Estimates, from a fitted model

For each compound: ML-estimated band gap [electronvolts]; ML-estimated mean atomic volume [Å³]; ML-estimated bulk modulus B [gigapascals]; ML-estimated modulus of rigidity [gigapascals]
Ag6As0.94P0.06S5I is 1.40 22.3 42.4 11.6
orthorhombic BaGeMgS4 (Ama2) is 3.50 25.5 35.8 18.5
NaO6Te2 is 2.56 13.00 86 45.8
Tl0.9Li0.1GaTe2 is 1.00 30.2 22.4 13.8
Gd6O12W is 3.85 14.05 147 67
Zn0.91Cd0.09Se is 2.54 23.2 63 26.8
Ba2Nd0.94La0.06NbO6 is 3.91 15.75 131 54
LiRu0.04Ta0.96O3 is 3.47 10.50 138 83
Na1.14Sc0.183Mg1.647Al4.74Si1.23O12 is 6.73 11.56 117 54
Ag2Al2Mg2Sb2Te3 is 1.41 28.2 45.2 18.5
AgInPbS3 is 1.61 22.9 43.3 18.6
Rb3Hf2P5S18 is 2.76 26.2 17.7 10.7
H6O10Si2Sr3 is 6.54 10.81 68 36.1
BaCs2Mo2Se11 is 1.46 31.6 15.9 8.6
C4CoFeN4 is 4.08 15.90 50 18.0
Pb0.98Sn0.02C7I3 is 2.13 25.8 13.9 7.6
Ge2Te3 is 1.02 30.8 23.8 10.9
B2O10SSr4 is 5.35 13.74 74 33.2
NaFe0.7Mn1.3O4 is 1.38 11.45 99 46.0
Pt0.6Ni0.4S is 0.53 16.68 117 37.4
ZnS0.1Te0.9 is 2.20 27.2 54 24.4
CoF6PTe3 is 2.34 19.69 19.5 9.7
HO12P4Tm is 7.79 12.51 48.4 28.5
ZnInBr3 (Pnma) is 3.15 30.8 15.4 7.6
Co(SO3)2 is 3.97 13.19 32.0 21.4
Ag3As0.7P0.3O4 is 1.82 14.16 81 17.2
Cs2Ga2O7Tb2 is 4.60 17.08 82 37.9
orthorhombic Cl6Pb4Se (Imm2) is 2.89 27.1 31.1 12.5
GaBi3Se6 is 0.84 27.4 41.6 16.1
Cs2La7.84Bi0.16Se13 is 1.98 29.5 46.8 24.4
Y0.61Pr0.39VO4 is 3.44 13.91 120 46.2
AgAlGeS4 is 3.08 21.9 41.9 20.2